Estimates, from a fitted model

For each compound: ML-estimated bandgap [electron-volts]; ML-estimated mean atomic volume [Å³/atom]; ML-estimated modulus of rigidity [gigapascals]; ML-estimated bulk modulus [GPa]
In₀.₈₅Co₀.₁₅AgW₂O₈ | 2.74 12.61 41.6 122
Ba3Sc2O5S | 3.98 17.87 46.1 91
Sb13S17Cl3 | 1.69 24.9 15.6 26.8
HoTa₀.₅Nb₀.₅O₄ | 4.63 12.23 74 175
SiO0.6S1.4 | 4.83 21.3 18.9 24.6
Cs₀.₁Rb₁.₉Zn₅Sb₄ | 0.45 27.6 14.3 30.6
HoBiW₂O₉ | 3.27 13.74 47.5 103
Pd0.25Sr0.75Br2O6 | 2.55 15.68 14.3 29.4